Surrogate-model predictions

hexagonal La2O3, In at a La site paired with the O vacancy | surrogate HSE06 | defect-pair binding energy for In_La(-2) + v_O(0) → In_La–v_O(-2) 0.69 eV
hexagonal GeO2, carbon on the germanium site paired with a gallium atom occupying a germanium site | surrogate HSE06 | binding energy at E_F = the conduction band's bottom 0.28 eV
zinc-blende GaAs, Al on Ga's site next to Si on Ga's site | estimated HSE06 | neutral binding energy -0.02 eV
alpha-SnO (P4/nmm), Mn_Sn-Y_Sn complex | ML-predicted HSE06 | binding energy (positive if they attract) (Mn_Sn(0) + Y_Sn(+1) → Mn_Sn–Y_Sn(+1)) 0.23 eV
alpha-GaN, Fe_Ga-Na_i complex | ML-estimated HSE06 | complex binding energy with E_F at the valence band's top 0.07 eV
zinc-blende AlAs, Sn-on-Al substitution and a single P atom replacing Al side by side | estimated HSE06 | binding energy evaluated at the valence band's top -0.66 eV
bixbyite In2O3, 1NN complex of the F-on-O substitution with a single P atom replacing In | surrogate HSE06 | energy lowering upon pairing, F_O(+1) + P_In(0) → F_O–P_In(+1) 0.63 eV
sapphire (Al2O3), nearest-neighbour pair of Br at a site normally held by O and a vacant Al site | surrogate HSE06 | binding energy at E_F = the valence band's top 2.94 eV
4H-SiC, Cl_C-Pd_Si pair | estimated HSE06 | complex binding energy with E_F at the valence band's top 0.96 eV
wurtzite AlN, extra C atom between lattice sites directly beside Hf at a site normally held by Al | ML-estimated HSE06 | binding energy of the -1 complex 2.4 eV
bulk 2H-MoS2, single F atom replacing S immediately neighbouring substitutional B on the Mo site | ML-estimated HSE06 | complex binding energy, B_Mo(-1) + F_S(0) → B_Mo–F_S(-1) 1.56 eV
diamond, 1NN complex of substitutional Sb on the C site with Pt substituting for C | ML-predicted HSE06 | binding energy of the pair in charge state -1 3.31 eV
Ge-I, 1NN complex of substitutional Au on the Ge site with an interstitial Li atom | estimated HSE06 | binding energy (positive if they attract) (Au_Ge(-2) + Li_i(+1) → Au_Ge–Li_i(-1)) 0.81 eV
tungstenite (WS2) (P63/mmc), F_S-Nb_W complex | ML-estimated HSE06 | binding energy of the complex formed via F_S(+1) + Nb_W(-1) → F_S–Nb_W(0) 0.92 eV
2H-WSe2 (P63/mmc), complex of Sr on the W site and a Li atom at an interstitial site | estimated HSE06 | binding energy at E_F = mid-gap 0.99 eV
Hf0.5Zr0.5O2 in hafnia's polar orthorhombic form, with Hf and Zr in alternate (001) planes, nearest-neighbor pair of substitutional Sc on the Hf sublattice and Ge substituting for Hf | estimated HSE06 | reaction energy gain for Ge_Hf(-2) + Sc_Hf(-1) → Ge_Hf–Sc_Hf(-3) -0.14 eV
α-quartz SiO2, Al on Si's site next to interstitial H | surrogate HSE06 | fixed-charge binding energy for Al_Si(-1) + H_i(-1) → Al_Si–H_i(-2) -0.9 eV
crystalline InGaZnO4, with Ga and Zn ordered in rows, As on In's site next to Si on O's site | ML-estimated HSE06 | energy lowering upon pairing, As_In(+1) + Si_O(-1) → As_In–Si_O(0) 2.71 eV
cubic GaSb, H at an interstitial site as a nearest neighbour of Ba on the Ga sublattice | ML-HSE06 | association energy for Ba_Ga(-1) + H_i(+1) → Ba_Ga–H_i(0) 0.62 eV
orthorhombic Si2N2O, Ge_Si substitution paired with oxygen substituting for nitrogen | estimated HSE06 | neutral binding energy 1.34 eV
monoclinic HfO2, P on Hf's site next to interstitial Mn | estimated HSE06 | binding energy for E_F pinned at the host's own trapped hole's level 0.27 eV
zinc-blende GaP, O_P substitutional defect directly beside a single Mg atom replacing Ga | surrogate HSE06 | binding energy (positive if they attract) (Mg_Ga(-1) + O_P(-1) → Mg_Ga–O_P(-2)) 0.51 eV
silicon, nearest-neighbour configuration of As occupying one Si site and Pd occupying one Si site | estimated HSE06 | binding energy (positive if they attract) (between neutral defects) 1.06 eV
fluorite CaF2, Na atom occupying a Ca site beside a N_F substitution | ML-HSE06 | binding energy of the pair in charge state -2 -0.48 eV